According to ML-DFT (r2SCAN), Sr₂Ag₇In (P-4m2) has a shear modulus of 12.3 GPa.